Neural-network predictions for real and hypothetical materials (not simulated directly):

1. amorphous Si61Al20Y19 oxynitride with 6% N: ML-r²SCAN (remark: a learned potential made the glass) formation energy -2.98 eV/atom
2. monoclinic Ni3EuSm4C (C2/m, #12): ML-r²SCAN (remark: 4f levels left out) predicted band gap 0.00 eV
3. monolayer MoSSe (S side down)/AuAl2(111): ML-r2SCAN+rVV10 with HSE06 band edges (remark: this method failed a lab check) electron barrier 0.38 eV
4. cubic Ir2MnSc (Fm-3m, #225): ML-r²SCAN bulk modulus 197 GPa
5. tetragonal CrZr2 (I4/mmm, #139): ML-r²SCAN predicted band gap 0.00 eV
6. orthorhombic Cd2BeNa6S6 (Pbca, #61): ML-HSE predicted band gap 3.21 eV
7. film of cubic ScSb(100) on cubic Ca(100): ML-r2SCAN+rVV10 (remark: this method failed a lab check) work of separation 1.16 J/m²
8. Mg18In3GaAu6 (Cmc21), (110) surface: ML-RPBE adsorption energy of H by RPBE -0.05 eV
9. monoclinic Tc2Mn3Cu3O16 (Cm, #8): ML-HSE predicted band gap 1.71 eV
10. monoclinic Ni7Cu3Ti2Zr2O (C2/m, #12): ML-r²SCAN plasma frequency 2.77 eV
11. NbCrN on InP(110): ML-r²SCAN interface energy 0.49 J/m²
12. Sr3CaMg2W2O12 (P1): ML-HSE electronic permittivity 3.87